tantalum ruthenium germanide (TaRuGe) (F-43m), (210) surface plane by ML-DFT-r2SCAN → surface energy 1.81 J/m²
non-crystalline As10Ge39S51 by ML-r2SCAN+D3 (remark: a learned potential made the glass) → formation energy -0.17 eV/atom
ordered Hf0.5Zr0.25Ti0.25P (Fmm2) by ML-DFT-PBEsol → phonon-limited resistivity at 300 K 22.1 μΩ cm
potassium manganese phosphide (K3MnP4) (Pmmn) by ML-r2SCAN+rVV10 → mean lattice thermal conductivity with one isotope of each element at 300 K by the Boltzmann equation in r2SCAN 1.42 W/(m K)